Estimates, from a fitted model

# ML-estimated elastic constant C12 [gigapascals]; ML-estimated atomic volume [Å³]; ML-estimated total thermal conductivity [W/(m K)]; ML-estimated formation enthalpy [eV per atom]; ML-estimated polycrystalline shear modulus [GPa]
Be2GeTe4: 25.4 26.1 3.9 -0.32 23.4
V0.2Pt0.8: 192 14.62 24 -0.24 103
SbTe: 22.3 31.7 1.0 -0.12 18.3
Fe2.925Ca0.0729Sr0.0081Mg0.069Al1.9Ge3O12: 120 10.10 3.9 -2.2 86
Al0.08B0.92P: 77 12.48 120 -0.53 134
Y0.87K1.13: 8.5 52.6 18 0.09 3.81
KRbS0.9Se0.1O4: 21.0 16.79 1.0 -2.1 13.8
CsZnF3: 34.0 17.15 2.0 -2.9 23.0
LuAg: 63 22.1 43 -0.28 32.9
Ta0.97Cr0.03: 158 17.98 38 -0.02 69
Zn0.74Fe0.18Mg0.08Al1.592In0.398O4: 155 10.23 6.4 -2.8 89
Ga7RuW3: 116 15.71 5.9 -0.15 76
NaBi3Cl10: 15.6 27.3 0.48 -1.2 9.4
Co0.37Ir0.63O2: 205 10.40 30 -1.0 84
PbFe0.6Nb0.4O3: 95 13.10 1.8 -1.9 48.7
SiPt3: 200 14.41 5.4 -0.59 67
AlH12C18S13: 9.5 14.89 3.2 0.09 5.1
Si0.75Sb0.25: 42.8 22.3 10 0.04 38.4
LaIn: 43.7 31.0 13 -0.59 20.9
ZnCoPt: 146 13.39 29 -0.30 59
In0.9F0.1 (No. 194): 32.9 25.2 28 -0.29 10.1
Pr0.8Nd0.2B6.2: 34.3 10.11 63 -0.48 112
Cd3O2Cl2: 61 17.95 2.3 -1.4 21.2